Estimated by a model fitted to DFT

Q: What does ML-HSE06 give for Ti on Si's site next to Ti on Si's site in 4H-SiC [P63mc]?
A: The binding energy (Fermi level at the valence band's top) is 0.11 eV.